Estimates, from a fitted model

For each compound: ML-estimated bulk modulus [GPa]; ML-estimated mean atomic volume [Å³]
NiC2 = 220 8.3
CoNi(CN)4 = 42 16.1
Co2NbMgP2 = 170 13.1
Mo6InSe8 (R-3) = 43 21
LiH9O5 (P21/c) = 23 7.6
FeSBr7 (P1) = 10 32
H3Cs = 9 21
BaSbSi = 40 32